CsHg₄Ga₅Se₁₂ (space group P1, #1) was studied in ML-r²SCAN+rVV10, where its me* equals 0.16 m0.
Within ML-r²SCAN+rVV10, the La₃CSi(210) surface (space group P4/mbm, #127) is found to have a γ_surf of 1.0 J m⁻².
Within ML-r²SCAN+rVV10 with HSE06 band edges, the chalcopyrite-type CuPN₂(110)/trigonal Pr₂O₂Se(0001) heterojunction (remark: 4f levels left out) is found to have a valence-band offset (film minus the substrate) of 0.0 eV.
Within ML-DFT-r2SCAN, Rb₂K₄CdP₂Te (space group P4/mmm, #123) is found to have a predicted band-gap energy of 1.0 eV.